# Surrogate-model predictions

Compound	Functional	Remark	Density [g/cm³]
melt-quenched amorphous Ga21.1In13.6Zn6.6O58.7	ML-r²SCAN+rVV10	a learned potential made the glass	5.89
melt-quenched amorphous GeTeSe (atomic ratio Ge:Te:Se = 12:28:60)	ML-r²SCAN+rVV10	a learned potential made the glass	4.71